# Machine-learning estimates for possibly hypothetical materials (not first-principles results)

1. ZnSe₁₋ₓTeₓ (x = 0.4375)/AlₓGa₁₋ₓAs (x = 0.1875) heterostructure, strained to GaAs (001): ML-HSE06 + SOC (remark: this method failed a lab check) hole barrier from the first layer into the second -0.13 eV
2. amorphous Sn87Zr10Sb3 oxide: ML-r²SCAN+rVV10 (remark: a learned potential made the glass) formation energy -1.91 eV/atom